# Approximate values from a learned model for materials that may not exist (not simulated directly)

## R3̄ MgTiO₃(101̄4)/Fd3̄m Mg₂GeO₄(110) junction, coincidence cell 2
ML-r2SCAN+rVV10 results
remark: this method failed a lab check
ideal work of separation: 2.49 J m-2

## Pn3̄m Cu₂O(111)/I4̄2d CuGaS₂(110) junction
ML-r2SCAN+rVV10 results
remark: this method failed a lab check
ideal work of separation: 1.15 J m-2

## F4̄3m ScPtSb(110)/Ibam SiSe₂(010) junction
ML-r2SCAN+rVV10 results
remark: this method failed a lab check
ideal work of separation: 0.46 J m-2

## Fm3̄m Pt(110)/I4̄2d CaGeN₂(110) junction
ML-r2SCAN+rVV10 results
remark: this method failed a lab check
ideal work of separation: 2.64 J m-2

## P6₃/mmc InGaO₃(112̄0)/Pbam PbZrO₃(001) junction
ML-r2SCAN+rVV10 results
remark: this method failed a lab check
ideal work of separation: 2.07 J m-2

## F4̄3m CdS(110)/Pm3̄m Cu₃Au(100) junction
ML-r2SCAN+rVV10 results
remark: this method failed a lab check
ideal work of separation: 1.62 J m-2

## Fm3̄m HoS(100)/I4̄2m Cu₂HgSiTe₄(001) junction
ML-r2SCAN+rVV10 results
remark: this method failed a lab check
ideal work of separation: 1.15 J m-2

## P6/mmm YGa₂(0001)/Fm3̄m CdF₂(111) junction, coincidence cell 2
ML-r2SCAN+rVV10 results
remark: this method failed a lab check
ideal work of separation: 2.58 J m-2

## Fm3̄m YN(100)/Fm3̄m TbTe(100) junction
ML-r2SCAN+rVV10 results
remark: this method failed a lab check
ideal work of separation: 0.95 J m-2

## P3̄m1 Ba₃MgNb₂O₉(112̄0)/I4/mmm WSi₂(110) junction
ML-r2SCAN+rVV10 results
remark: this method failed a lab check
ideal work of separation: 1.45 J m-2

## Pnma LaYO₃(100)/Pm3̄m SrTiO₃(100) junction
ML-r2SCAN+rVV10 results
remark: this method failed a lab check
ideal work of separation: 2.06 J m-2

## Pm3̄m BaMoO₃(100)/Im3̄m Ir₃Ge₇(110) junction
ML-r2SCAN+rVV10 results
remark: this method failed a lab check
ideal work of separation: 1.63 J m-2

## Fm3̄m LaSb(100)/P3̄m1 Nd₂O₂Se(011̄1) junction
ML-r2SCAN+rVV10 results
remark: this method failed a lab check
ideal work of separation: 0.78 J m-2

## Fm-3m Co(110) on Pnma Ni2Si(100)
ML-r2SCAN+rVV10 results
remark: this method failed a lab check
ideal work of separation: 4.52 J m-2

## P6₃/mmc Er(101̄1)/Pna2₁ ZnCl₂(100) junction
ML-r2SCAN+rVV10 results
remark: this method failed a lab check
ideal work of separation: 2.56 J m-2

## Ia3̄ Gd₂O₃(110)/Fd3̄m CoCr₂O₄(100) junction
ML-r2SCAN+rVV10 results
remark: this method failed a lab check
ideal work of separation: 2.36 J m-2

## Pm3̄m NdCd(100)/P6₃mc InN(0001)A junction
ML-r2SCAN+rVV10 results
remark: this method failed a lab check
ideal work of separation: 3.25 J m-2

## Cmcm InI(111)/Pbcn MgNb₂O₆(010) junction
ML-r2SCAN+rVV10 results
remark: this method failed a lab check
ideal work of separation: 0.50 J m-2

## Fm-3m ScS(100) on Pnma CaTiO3(001)
ML-r2SCAN+rVV10 results
remark: this method failed a lab check
ideal work of separation: 1.41 J m-2

## P6₃/mmc Re(101̄0)/P6₃/mmc InSe(0001) junction
ML-r2SCAN+rVV10 results
remark: this method failed a lab check
ideal work of separation: 1.51 J m-2

## Fm-3m ZrO2(111) on P4/nmm LaCuOS(001)
ML-r2SCAN+rVV10 results
remark: this method failed a lab check
ideal work of separation: 0.86 J m-2

## Pm3̄m Ca₃SnO(110)/Cmce Bi₂TeO₆(010) junction
ML-r2SCAN+rVV10 results
remark: this method failed a lab check
ideal work of separation: 2.36 J m-2

## Pnma MoO₃(100)/P4̄m2 InGaAs₂(001) [zincblende (100)] junction
ML-r2SCAN+rVV10 results
remark: this method failed a lab check
ideal work of separation: 0.49 J m-2

## I4/mcm Mo₅Si₃(110)/Fm3̄m Au(100) junction, coincidence cell 4
ML-r2SCAN+rVV10 results
remark: this method failed a lab check
ideal work of separation: 3.29 J m-2

## Fm3̄m Pt(111)/R3̄m Ba₃As₂O₈(011̄2) junction
ML-r2SCAN+rVV10 results
remark: this method failed a lab check
ideal work of separation: 0.87 J m-2

## P3̄m1 TiSe₂(0001)/Fm3̄m VN(100) junction
ML-r2SCAN+rVV10 results
remark: this method failed a lab check
ideal work of separation: 0.84 J m-2

## Fm3̄m Ir(110)/P6₃mc BeO(101̄0) junction
ML-r2SCAN+rVV10 results
remark: this method failed a lab check
ideal work of separation: 1.37 J m-2

## P-4m2 Ga2AsP(001) [zincblende (100)] on I4/mmm Ba4As2O(001)
ML-r2SCAN+rVV10 results
remark: this method failed a lab check
ideal work of separation: 1.01 J m-2

## I4̄3d Bi₄Si₃O₁₂(110)/R3̄c Al₂O₃(011̄2) junction
ML-r2SCAN+rVV10 results
remark: this method failed a lab check
ideal work of separation: 1.16 J m-2

## Fm3̄m Pd(111)/C2/c Bi₂Se₃O₁₀(100) junction
ML-r2SCAN+rVV10 results
remark: this method failed a lab check
ideal work of separation: 0.89 J m-2

## Cmc2₁ ZrGeTe₄(010)/Fm3̄m ZrN(100) junction
ML-r2SCAN+rVV10 results
remark: this method failed a lab check
ideal work of separation: 1.06 J m-2

## Pa3̄ PdSb₂(100)/I4/mmm K₂MgH₄(001) junction
ML-r2SCAN+rVV10 results
remark: this method failed a lab check
ideal work of separation: 0.31 J m-2